Estimated by a model fitted to DFT

formula & method & work of separation [J/m²] \\
\hline
Pt3Ge (101) (I4/mcm)/Ta2N (10-10) (P-31m) & ML-estimated r2SCAN+rVV10 & 4.03 \\